Properties predicted by machine learning for possibly hypothetical materials.

[ML-HSE06 + spin-orbit coupling] In₀.₃₇₅Al₀.₅Ga₀.₁₂₅Sb/In₀.₃₁₂₅Ga₀.₆₈₇₅As₀.₉₃₇₅P₀.₀₆₂₅ interface (substrate: In₀.₃₁₂₅Ga₀.₆₈₇₅As(110)) (remark: this method failed a lab check): Ec(In₀.₃₁₂₅Ga₀.₆₈₇₅As₀.₉₃₇₅P₀.₀₆₂₅) - Ec(In₀.₃₇₅Al₀.₅Ga₀.₁₂₅Sb) = -0.37 eV